Surrogate-model predictions

Task: estimate the estimated HSE06 result for a defect pair of the Cr interstitial and a Sn-for-Ga substitution in β-Ga₂O₃.
Answer: association energy for Sn_Ga¹⁺ + Crᵢ³⁺ → (Sn_Ga-Crᵢ)⁴⁺ (positive if bound) -1.24 eV

Q: What does ML-predicted HSE06 give for a defect pair of the Cl interstitial and a Ti-for-Ga substitution in GaAs?
A: The association energy for Ti_Ga⁰ + Clᵢ¹⁻ → (Ti_Ga-Clᵢ)¹⁻ (positive if bound) is 0.54 eV.

Q: What does estimated HSE06 give for a defect pair of the Cl interstitial and a Ge-for-Al substitution in α-Al₂O₃ [R3̄c]?
A: The association energy for Ge_Al¹⁺ + Clᵢ¹⁻ → (Ge_Al-Clᵢ)⁰ (positive if bound) is 0.95 eV.

Q: What does surrogate HSE06 give for a defect pair of substitutional Sn and substitutional Br in cubic diamond (C)?
A: The association energy for neutral pair from neutral constituents (positive if bound) is 0.41 eV.

Q: What does estimated HSE06 give for a defect pair of a Mg-for-Hf substitution and a Be-for-Hf substitution in o-HfO₂ [Pca2₁]?
A: The association energy for Be_Hf²⁻ + Mg_Hf²⁻ → (Be_Hf-Mg_Hf)⁴⁻ (positive if bound) is -0.4 eV.

Task: estimate the ML-estimated HSE06 result for a defect pair of a Zn-for-Ge substitution and a Be-for-Ge substitution in alpha-quartz GeO₂.
Answer: association energy for neutral pair from neutral constituents (positive if bound) 1.75 eV

Task: estimate the surrogate HSE06 result for a defect pair of a Si-for-Ga substitution and an I-for-N substitution in GaN.
Answer: association energy for I_N⁰ + Si_Ga¹⁺ → (I_N-Si_Ga)¹⁺ (positive if bound) 0.29 eV

Task: estimate the ML-HSE06 result for B on Si's site next to Sc on C's site in 3C-SiC [F-43m].
Answer: association energy for neutral pair from neutral constituents (positive if bound) 3.15 eV

Q: What does ML-HSE06 give for a defect pair of a Ti-for-W substitution and a Ti-for-W substitution in 2H-WS₂ [P6₃/mmc] (remark: shallow levels aren't counted)?
A: The ε(1−/2−) − E_v is 0.56 eV.

Q: What does ML-r2SCAN give for interstitial Ta (Taᵢ) diffusion in YOF [R3̄m] (rhombohedral, doubly positive)?
A: The migration barrier is 1.7 eV.

Task: estimate the ML-HSE06 result for a defect pair of a Mg-for-Ti substitution and a Fe-for-Ti substitution in tetragonal SrTiO₃.
Answer: association energy for n-type limit, E_F = E_c (positive if bound) -0.29 eV

Q: What does ML-HSE06 give for a defect pair of a Ta-for-Sn substitution and a Ca-for-Sn substitution in cassiterite (SnO₂) (remark: shallow levels aren't counted)?
A: The ε(1+/0) − E_v is 0.46 eV.